1. AlIrY<sub>4</sub> [F-43m]: ML-r2SCAN meta-GGA plasma energy 1.3 eV
2. CdGeAs<sub>2</sub> [I-42d], paired As-on-Ge and Ge-on-As antisites, charge: 0: ML-r2SCAN+rVV10 formation energy of a close antisite pair 1.3 eV
3. Sc<sub>3</sub>Lu<sub>5</sub>Yb<sub>2</sub>S<sub>15</sub> [P4/mmm]: ML-r2SCAN meta-GGA CBM effective mass 9 m0
4. Sn<sub>2</sub>BrF<sub>3</sub>(110) [P2<sub>1</sub>3]: ML-r2SCAN meta-GGA ionization potential (IP) 6.4 eV
5. SnPbTeSe(0001) [R3m]: ML-r2SCAN+rVV10 surface formation energy 0.4 J/m^2
6. a-S<sub>42</sub>Si<sub>58</sub>: ML-r2SCAN+D3 (remark: a learned potential made the glass) ΔE<sub>f</sub> -0.4 eV per atom
7. cubic lead titanate (100)/selenium (10-10) interface: ML-r2SCAN+rVV10 with HSE06 band edges barrier height for holes going from PbTiO<sub>3</sub> to Se -0.5 eV
8. Zn(0001) on ZrC(001) (rock salt structure): ML-r2SCAN+rVV10 (remark: this method failed a lab check) ideal work of separation (W<sub>sep</sub>) 1.7 J/m^2
9. Sc<sub>4</sub>Y<sub>2</sub>S<sub>9</sub> [P2<sub>1</sub>/c]: ML-r2SCAN and r2SCAN+rVV10 static relative permittivity 21
10. V<sub>2</sub>Si<sub>2</sub>O<sub>7</sub> [P-1]: ML-r2SCAN meta-GGA bulk modulus 173 GPa
11. NbZr<sub>3</sub>N<sub>4</sub> [R-3m]: ML-r2SCAN meta-GGA ρ(300 K) 29 micro-ohm cm
12. Al<sub>2</sub>Au<sub>4</sub>SnSc [P4/mmm]: ML-r2SCAN meta-GGA formation energy per atom -0.4 eV per atom
13. SnCdF6 [R-3]: ML-r2SCAN+U and HSE06 static relative permittivity 5.4
14. nickel ditelluride contact to ML WSSe (Se side down): ML-r2SCAN+rVV10 unrelaxed W<sub>sep</sub> 0.3 J/m^2
15. amorphous Si54Y35Zr11 oxide: ML-r2SCAN meta-GGA (remark: a learned potential made the glass) static dielectric constant ε<sub>0</sub> 10
16. molybdenum trioxide (100)/scandium trialuminide (111) interface: ML-r2SCAN+rVV10 (remark: this method failed a lab check) ideal work of separation (W<sub>sep</sub>) 2.4 J/m^2
17. TaCu<sub>2</sub>PmSr<sub>2</sub>O<sub>8</sub> [P4/mmm]: ML-r2SCAN+U (remark: 4f levels left out) estimated E<sub>gap</sub> 1.1 eV
18. BaV<sub>2</sub>Si<sub>2</sub>WO<sub>11</sub> [I-4], 300 K: ML-r2SCAN meta-GGA κ<sub>lat</sub> without phonon-isotope scattering 3.1 W/m-K
19. CaCsAs [P31c]: ML-r2SCAN+rVV10 average lattice thermal conductivity κ<sub>L</sub> at 300 K without isotope scattering (Boltzmann transport equation, r2SCAN) 1.5 W/m-K
20. WIn<sub>16</sub>Te<sub>8</sub>Se<sub>31</sub>(010) [Cm]: ML-r2SCAN meta-GGA surface formation energy 0.3 J/m^2
21. FeNi<sub>3</sub> contact to AlGaN<sub>2</sub> (10-10): ML-r2SCAN meta-GGA interface energy E<sub>int</sub> 2.7 J/m^2
22. Sc2Te2Se [Cmc21]: ML-r2SCAN+rVV10 CBM effective mass 0.7 m0
23. Ta3Ga [P42/n], (130) surface: ML-r2SCAN meta-GGA surface formation energy 2.5 J/m^2
24. LaCo<sub>5</sub> contact to O-terminated diamond (001): ML-r2SCAN with HSE06 band edges (remark: this method failed a lab check) n-type SBH 3.7 eV
25. SmRb<sub>3</sub>Sb<sub>2</sub>(010) [Cmce], from the bulk band edges: ML-r2SCAN meta-GGA (remark: 4f levels left out) ionization potential (IP) 2.3 eV
26. HfGaCuS<sub>4</sub> [P4<sub>1</sub>22]: ML-r2SCAN and PBEsol+U static relative permittivity 22
27. Zr<sub>2</sub>NaN<sub>3</sub> [P6<sub>3</sub>/mmc], neutral point defect V<sub>N</sub>, N-rich: ML-r2SCAN meta-GGA E<sub>form</sub> 3.8 eV
28. MgScAlO4 [P4122]: ML-r2SCAN, quasi-harmonic to first order direction-averaged linear expansion coefficient α<sub>L</sub>(300 K) computed with the r2SCAN functional 6 10⁻⁶/K
29. CrHoO<sub>3</sub> [P6<sub>3</sub>cm]: ML-r2SCAN+U CBM effective mass 1.5 m0
30. corundum-structured indium oxide (0001)/potassium (110) interface: ML-r2SCAN+rVV10 with HSE06 band edges n-type SBH -0.7 eV
31. PtTe contact to c-BN (001): ML-r2SCAN with HSE06 band edges (remark: this method failed a lab check) n-type SBH 3.4 eV
32. BiLaCaSrO<sub>6</sub> [Pc]: ML-r2SCANh static relative permittivity 18